Properties predicted by machine learning (not first-principles results).

compound, space group, method, imaginary part of the interband dielectric function at 5 eV
Ba4Y3Al, Pmm2, ML-r2SCAN, 2.8
Ca₃La₂Pt₄, "P2₁/c, monoclinic", ML-r2SCAN, 7.3
Mn₃NbNiB₄, "Fmm2, orthorhombic", ML-r2SCAN, 10
Mg₆Zn₄Fe₁₅Cu₁₅, "Pmmm, orthorhombic", ML-r2SCAN, 5.9
CaNi2P4, Fddd, ML-r2SCAN, 9
Rh₅ZnSb₄, "P4/mmm, tetragonal", ML-r2SCAN, 9
Ca₃PtAg₂, "Cmmm, orthorhombic", ML-r2SCAN, 3.9
LaIr₂Hf₃, "C2/m, monoclinic", ML-r2SCAN, 11
SrCu₂, "C2/m, monoclinic", ML-r2SCAN, 3.0
Y₂Cu₁₂Si₇, "P3̄, trigonal", ML-r2SCAN, 8.4
Li₂Ag₂Ge, "R3̄m, rhombohedral", ML-r2SCAN, 4.8
La8Ge3S5, R-3m, ML-r2SCAN+rVV10, 6.4
Ca₂Zn₃, "Fdd2, orthorhombic", ML-r2SCAN, 4.4
MnIn2, P63/mmc, ML-r2SCAN, 5.4
CaYPd₂Hf₄, "P3m1, trigonal", ML-r2SCAN, 7.4
Bi3PdAg, Cmcm, ML-r2SCAN, 5.6
Ti2Ga5PdRh3, R-3m, ML-r2SCAN, 9
Pr₂Sm₂Al₃P, "I4̄2m, tetragonal", ML-r2SCAN, 7.9
Sc₄MgSe₅, "P4/mmm, tetragonal", ML-r2SCAN, 9
Fe₂AuZn, "P4/mmm, tetragonal", ML-r2SCAN, 6.9
SrInB₂As₂Pd₂, "Pmn2₁, orthorhombic", ML-r2SCAN, 7.5
Ni₉CsGe₂, "P4/mmm, tetragonal", ML-r2SCAN, 5.8
ScRh₅Ga, "P4/mmm, tetragonal", ML-r2SCAN, 7.9
YRh₂IrZn₄, "R3̄m, rhombohedral", ML-r2SCAN, 6.5
Nd₃BC₃, "I4̄2m, tetragonal", ML-r2SCAN, 6.7
CaMg2Rh, P4/nmm, ML-r2SCAN, 2.7
V₆SiN₃, "P2₁/m, monoclinic", ML-r2SCAN, 9
Ni4SbGe3, Cm, ML-r2SCAN, 12
Hf₂NiIr, "Amm2, orthorhombic", ML-r2SCAN, 11
YPdBi₂, "Pnma, orthorhombic", ML-r2SCAN, 7.7
HfHgP2PdPt5, P-3m1, ML-r2SCAN, 8.3
WIrSi₂, "P4/nmm, tetragonal", ML-r2SCAN, 14